Every entry in this file is a machine-learned estimate of what the listed functional would return, not a calculated or measured result. Some random noise has been added.

ML-estimated HSE06 puts the binding energy (energy released when two neutral defects form a neutral pair) for the P_Te substitutional defect in the first coordination shell of the Hf interstitial in zinc-blende CdTe at about 2.61 eV.
What does ML-estimated r2SCAN+rVV10 give for the relaxed work of separation (cost per unit area of detaching the film, with the impurity on the more favourable face) of the Ta(110)-on-polar orthorhombic hafnia-type HfO2(110) interface carrying Cl at an areal density of 6.8 nm^-2 (remark: this method failed a lab check: a work of adhesion's change between two substrates)? 1.1 J/m2.
For the interfacial work of separation (both surfaces relaxed, impurity retained by the one that binds it more strongly) of an interface holding 0.94 ML of B between Au(001) and scheelite-type LiYF4(112) (remark: this method failed a lab check: a work of adhesion's change between two substrates), ML-estimated r2SCAN+rVV10 yields 0.4 J/m².
[ML-estimated HSE06] The trapping energy (energy released when the neutral cluster binds one more neutral interstitial) for Ge containing a single Pt interstitial attached to a vacancy decorated with one P on adjacent substitutional sites is about 4.1 eV.
Evaluating the film-substrate work of separation (including relaxation, with the impurity remaining on the surface where it is more stable) for Ru(0001) in contact with IrSi(011) (MnP structure) across an interface containing F at a coverage of 0.54 ML (remark: not checked against measurements) with ML-estimated r2SCAN gives 0.0 J/m².
In ML-estimated r2SCAN, the relaxed work of separation associated with the W(110)/Ta2B(101) (CuAl2 structure) boundary decorated with B at an areal density of 10.3 nm^-2 (remark: not checked against measurements) is 5.1 J/m².
Entry for the Cr(110)/TiB(101) (FeB structure) interface with 11.5 atoms of N per square nanometre (remark: not checked against measurements): ML-estimated r2SCAN interfacial work of separation (both surfaces relaxed, impurity retained by the one that binds it more strongly) = about 3.4 J/m2.
The ML-estimated HSE06 prediction for the cluster binding energy (isolated neutral vacancy and dopants minus the neutral cluster) of the S3V complex in germanium is 6.3 eV.
In the case of Bi(0001) on TaN(10-10) (tungsten carbide structure) with H at 2/3 monolayer coverage between them (remark: this method has passed no lab check, and failed one on pairs that react), the relaxed interfacial work of separation from ML-estimated r2SCAN+rVV10 is 0.3 J/m2.
Within the ML-estimated r2SCAN approximation, the bulk-to-interface transfer energy (dopant energy at the best interface site minus that in the semiconductor) for the Mn_i defect sitting between the Pt2Ga3 film and the Si(111) surface (remark: an idealized interface) takes the value -1.8 eV.
Estimated binding energy (energy released when two neutral defects form a neutral pair) for the Ta_i defect and Si substituting for O side by side in rutile TiO2 (ML-estimated HSE06): -0.2 eV.
ML-estimated r2SCAN puts the interface segregation energy for a substitutional P atom at the interface of Ge(001) with an overlayer of Yb3Si5 (remark: an idealized interface) at -0.96 eV.
Question: For Pd(111)/ZrO2(-111) (baddeleyite structure) with 0.21 ML of F between film and substrate (remark: not checked against measurements), what is the impurity-modified work of separation in ML-estimated r2SCAN? Answer: 1.2 J/m².
Checked the ML-estimated HSE06 association energy (energy released on pairing, with all species neutral) for Te on the Si sublattice paired with an interstitial F atom at nearest-neighbour distance in silicon and got about 1.39 eV.
Result for the nearest-neighbour configuration of the Sb_O substitutional defect and the Au interstitial in rock-salt MgO, ML-estimated HSE06 level, pair dissociation energy (energy needed to split the neutral pair into isolated neutral defects): 2.8 eV.
Turning to the Pd(111)-on-α-cristobalite-type SiO2(101) interface carrying Cl at an areal density of 6.1 nm^-2 (remark: this method failed a lab check: a work of adhesion's change between two substrates), the ML-estimated r2SCAN+rVV10 work of separation (relaxed separated slabs minus the joined interface, per unit area, with the impurity on its preferred side) amounts to 0.1 J/m2.
The ML-estimated HSE06 data give the complex binding energy (sum of the two neutral formation energies minus that of the neutral pair) for Hf at an interstitial site in the first coordination shell of N at a site normally held by As in GaAs as 1.1 eV.
